Estimated by a model fitted to DFT

[ML-r2SCAN+rVV10] Pnma LaFeO3(110)/R-3c LaAlO3(10-11): work of interfacial separation = 3.7 J m⁻²
[ML-r2SCAN+rVV10] Pm-3m ZrRu(100)/Pnma PdSi(101): work of interfacial separation = 4 J m⁻²
[ML-r2SCAN+rVV10] I4/mmm In(110)/P-3m1 Er2O2Se(01-11) (remark: this method failed a lab check: work of separation): work of interfacial separation = 0.6 J m⁻²
[ML-r2SCAN+rVV10] Cmcm CrB(111) on P-4m2 AlInAs2(100) [zincblende (110)] (remark: this method failed a lab check: work of separation): work of interfacial separation = 1.8 J m⁻²
[ML-r2SCAN+rVV10] F-43m CdSe(110)/F-43m GaP(110): work of interfacial separation = 0.5 J m⁻²
[ML-r2SCAN+rVV10] P63/mmc BaAgP(0001) on Fm-3m BaS(100): work of interfacial separation = 0.4 J m⁻²
[ML-r2SCAN+rVV10] Fm-3m NbC(100)/I4_1md TaP(103): work of interfacial separation = 1.7 J m⁻²
[ML-r2SCAN+rVV10] Pnnm CaCl2(110) on R-3m RbHoS2(10-14): work of interfacial separation = 0.6 J m⁻²
[ML-r2SCAN+rVV10] Ca(001) on N-ended Ti3AlN(001) (antiperovskite structure) (remark: this method has passed no lab check, and failed one on pairs that react): work of separation (WoS) = 1.4 J m⁻²
[ML-r2SCAN+rVV10] Pbcn W2C(101)/P6_3/mmc MoTe2(0001) (remark: this method failed a lab check: work of separation): work of interfacial separation = 1.5 J m⁻²
[ML-r2SCAN+rVV10] Pnnm PtGe2(110)/P-6m2 MoP(10-11): work of interfacial separation = 2.3 J m⁻²
[ML-r2SCAN+rVV10] P6/mmm VB2(10-11) on Pnma Ru2Si(100): work of interfacial separation = 4.2 J m⁻²
[ML-r2SCAN+rVV10] Fm-3m La(111)/Im-3m Nb(100): work of interfacial separation = 2.8 J m⁻²
[ML-r2SCAN+rVV10] P6_3/mmc Dy(0001)/Pnnm PtGe2(101): work of interfacial separation = 3.2 J m⁻²
[ML-r2SCAN+rVV10] C2/m Nb6C5(11-1)/Im-3m Cr(100): work of interfacial separation = 3.6 J m⁻²
[ML-r2SCAN+rVV10] P-31c Ti6O(0001)/Fd-3m MgCu2(111): work of interfacial separation = 4.3 J m⁻²
[ML-r2SCAN+rVV10] Pt3Sn(111)/tungsten carbide-structured TaN(10−10) (remark: this method has passed no lab check, and failed one on pairs that react): work of separation (WoS) = 1.6 J m⁻²
[ML-r2SCAN+rVV10] Pm-3m SrHg(100) on Pa-3 FeS2(100) (remark: this method failed a lab check: work of separation): work of interfacial separation = 1.9 J m⁻²
[ML-r2SCAN+rVV10] Fm-3m PrH2(110)/P2_1/m ZrSe3(101) (remark: this method failed a lab check: work of separation): work of interfacial separation = 1.9 J m⁻²
[ML-r2SCAN+rVV10] Fm-3m HgF2(111) on Fm-3m RbCl(100): work of interfacial separation = 0.4 J m⁻²
[ML-r2SCAN+rVV10] Li(110)/OsB2(210) (remark: this method has passed no lab check, and failed one on pairs that react): work of separation (WoS) = 2.7 J m⁻²
[ML-r2SCAN+rVV10] P-4m2 AlGaAs2(112) [zincblende (110)]/P6_3mc GaN(11-20): work of interfacial separation = 1.3 J m⁻²
[ML-r2SCAN+rVV10] Pm-3m Ti3AlC(111)/Pn-3m Cu2O(111) (remark: this method failed a lab check: work of separation): work of interfacial separation = 4.4 J m⁻²
[ML-r2SCAN+rVV10] Fm-3m Cu(110)/Pnma GeS(100) (remark: this method failed a lab check: work of separation): work of interfacial separation = 1.4 J m⁻²